Machine-learning estimates, not calculations

1. RbTbSe2 (0001) (R-3m) deposited on Ho2O2Se (0001) (P-3m1): ML-r²SCAN+rVV10 interface separation energy 0.17 J m-2